| formula | symmetry | functional | resistivity times mean free path along worst axis [×10⁻¹⁶ Ω m²] |
|---|---|---|---|
| MnNb4Te12Mo | Pm | ML-r2SCAN+rVV10 | 200 |